Surrogate-model predictions

[surrogate HSE06] α-quartz SiO2 (P3221), Ca on Si's site next to a vacancy of Si: binding energy E_b for Ca_{Si}′′ + V_{Si}× -> (Ca_{Si}–V_{Si})′′ (> 0 is attractive) = 2.96 eV
[ML-HSE06] wurtzite beryllium oxide (P63mc, #186), In dopant on a Be site paired with a F dopant on an O site: binding energy E_b for E_F at midgap (> 0 is attractive) = -0.79 eV
[estimated HSE06] rhombohedral lanthanum aluminate, Sc dopant on an Al site paired with a Li dopant on an Al site: binding energy E_b for Li_{Al}× + Sc_{Al}× -> (Li_{Al}–Sc_{Al})× (> 0 is attractive) = 0.23 eV
[surrogate HSE06] monoclinic ZrO2 (P21/c), Ca on Zr's site next to interstitial Li: binding energy E_b for Ca_{Zr}′′ + Li_{i}• -> (Ca_{Zr}–Li_{i})′ (> 0 is attractive) = 0.68 eV
[surrogate HSE06] corundum (alumina), F in an interstitial position paired with a Be dopant on an Al site: binding energy E_b for E_F at the CBM (> 0 is attractive) = -0.24 eV
[ML-predicted HSE06] rutile titanium dioxide (P42/mnm, #136), Mg dopant on a Ti site paired with a Fe dopant on a Ti site: binding energy E_b for Fe_{Ti}• + Mg_{Ti}× -> (Fe_{Ti}–Mg_{Ti})• (> 0 is attractive) = 0.37 eV
[ML-predicted HSE06] beta-gallium oxide, Cr in an interstitial position paired with a C dopant on an O site: binding energy E_b for neutral pair from neutral constituents (> 0 is attractive) = 2.06 eV
[surrogate HSE06] diamond-cubic Ge (Fd-3m), Si on Ge's site next to Zn on Ge's site: binding energy E_b for Si_{Ge}× + Zn_{Ge}′′ -> (Si_{Ge}–Zn_{Ge})′′ (> 0 is attractive) = -0.05 eV
[estimated HSE06] InGaZnO4 (P2/m), As on Ga's site next to interstitial O, an ordered alloy: binding energy E_b for E_F at the CBM (> 0 is attractive) = 1.35 eV
[surrogate HSE06] 4H-SiC (P63mc), Cl on C's site next to N on C's site: binding energy E_b for E_F at midgap (> 0 is attractive) = -0.94 eV
[surrogate HSE06] bixbyite In2O3 (Ia-3), Mn on In's site next to Zr on In's site: binding energy E_b for Mn_{In}• + Zr_{In}• -> (Mn_{In}–Zr_{In})•• (> 0 is attractive) = -0.23 eV
[ML-estimated HSE06] hexagonal lanthanum oxide, C dopant on an O site paired with a C dopant on an O site: binding energy E_b for C_{O}′ + C_{O}′ -> (C_{O}–C_{O})′′ (> 0 is attractive) = 1.62 eV
[surrogate HSE06] ordered Hf0.5Zr0.5O2 (Pc, #7), Fe in an interstitial position paired with a Hf vacancy, alloy in an ordered configuration: binding energy E_b for V_{Hf}′′′′ + Fe_{i}••• -> (V_{Hf}–Fe_{i})′ (> 0 is attractive) = 4.82 eV
[surrogate HSE06] 2H-tungsten disulfide, Ti dopant on a W site paired with a Cl dopant on a S site: binding energy E_b for E_F at the CBM (> 0 is attractive) = 1.16 eV
[ML-estimated HSE06] cubic aluminum arsenide, N in an interstitial position paired with a C dopant on an Al site: binding energy E_b for neutral pair from neutral constituents (> 0 is attractive) = 2.44 eV
[ML-HSE06] wurtzite gallium nitride, N self-interstitial paired with a Nb dopant on a Ga site: binding energy E_b for Nb_{Ga}•• + N_{i}• -> (Nb_{Ga}–N_{i})••• (> 0 is attractive) = -0.95 eV